Machine-learning estimates, not calculations

SrTiO3, F interstitial in charge state -1, tetragonal; ML-predicted r2SCAN; hopping barrier for long-range diffusion 1.02 eV
4H-SiC, Co_C–V_C pair in charge state -1; ML-r2SCAN; kinetic barrier to long-range diffusion 4.14 eV